Cr3BaO10 (space group P21/c, No. 14)
functional: ML-r2SCANh
static εr: 9.2

Sn3Ga4Al4Mg9Te16 (space group P31m, No. 157)
functional: ML-r2SCAN and r2SCAN+rVV10
static εr: 11.5